RuRh4Pd5 (space group P4/mmm)
functional: ML-r2SCAN meta-GGA
stiffness matrix element C12: 139 GPa

spinel Dy2CdS4
functional: ML-r2SCAN meta-GGA
stiffness matrix element C12: 59 GPa

Er2Ag3Cu (space group #166)
functional: ML-r2SCAN meta-GGA
stiffness matrix element C12: 68 GPa

Pd4Sn5Ga (space group P4/mmm)
functional: ML-r2SCAN meta-GGA
stiffness matrix element C12: 86 GPa

LuNi2 (space group #227)
functional: ML-r2SCAN meta-GGA
stiffness matrix element C12: 115 GPa

Ca3Mn2O8 (space group #166)
functional: ML-r2SCAN+U
stiffness matrix element C12: 72 GPa

InSi (space group #221)
functional: ML-r2SCAN meta-GGA
stiffness matrix element C12: 56 GPa

ordered Ba1.5Sr1.5Si2As (space group #189)
functional: ML-r2SCAN+rVV10
stiffness matrix element C12: 26 GPa

Ni3Pt4Pd (space group #123)
functional: ML-r2SCAN meta-GGA
stiffness matrix element C12: 143 GPa

Ba4Co2Ga3 (space group #12)
functional: ML-r2SCAN meta-GGA
stiffness matrix element C12: 16 GPa

Ti13Ga3B20 (space group P-6m2)
functional: ML-r2SCAN meta-GGA
stiffness matrix element C12: 90 GPa

Tb5Ru19P12 (space group #189)
functional: ML-r2SCAN meta-GGA
stiffness matrix element C12: 162 GPa

IrPd8Zn2 (space group C2/m)
functional: ML-r2SCAN meta-GGA
stiffness matrix element C12: 161 GPa

SrRuPt3 (space group #63)
functional: ML-r2SCAN meta-GGA
stiffness matrix element C12: 120 GPa

Lu2Rh3Ge5 (space group #15)
functional: ML-r2SCAN meta-GGA
stiffness matrix element C12: 107 GPa

Sr2SnO2Se2 (space group #12)
functional: ML-r2SCAN meta-GGA
stiffness matrix element C12: 35 GPa

Zr4AlC2 (space group #63)
functional: ML-r2SCAN meta-GGA
stiffness matrix element C12: 106 GPa

ordered AgTe2.5S2.5Rh4 (space group #123)
functional: ML-r2SCAN meta-GGA
stiffness matrix element C12: 75 GPa

ZnPt3O7 (space group P2/m)
functional: ML-r2SCAN+U
stiffness matrix element C12: 141 GPa

Ca6Zn2AgSbRh2 (space group Ima2)
functional: ML-r2SCAN meta-GGA
stiffness matrix element C12: 33 GPa

Zn3Cu12Ni (space group #194)
functional: ML-r2SCAN meta-GGA
stiffness matrix element C12: 123 GPa

ScNb14CoGe7 (space group #194)
functional: ML-r2SCAN meta-GGA
stiffness matrix element C12: 125 GPa

Sr10V4Ge2O23 (space group #2)
functional: ML-r2SCAN meta-GGA
stiffness matrix element C12: 82 GPa

Li2NiGeO4 (space group #74)
functional: ML-r2SCAN+U and HSE06
stiffness matrix element C12: 75 GPa

Cr2RhFe2 (space group C2/m)
functional: ML-r2SCAN meta-GGA
stiffness matrix element C12: 116 GPa

Sr2Rh3Ca4 (space group P-62m)
functional: ML-r2SCAN meta-GGA
stiffness matrix element C12: 30 GPa

Ca2YMgSe4 (space group #10)
functional: ML-r2SCAN meta-GGA
stiffness matrix element C12: 34 GPa

Se2PdIn8 (space group P4/mmm)
functional: ML-r2SCAN meta-GGA
stiffness matrix element C12: 37 GPa

ScCuSi4PtRh (space group #99)
functional: ML-r2SCAN meta-GGA
stiffness matrix element C12: 111 GPa

Y6Ag5Ga (space group Cmmm)
functional: ML-r2SCAN meta-GGA
stiffness matrix element C12: 43 GPa

AlAgIn5 (space group P4/mmm)
functional: ML-r2SCAN meta-GGA
stiffness matrix element C12: 45 GPa

Sr14Al6Zn21Ge8 (space group P-31m)
functional: ML-r2SCAN meta-GGA
stiffness matrix element C12: 28 GPa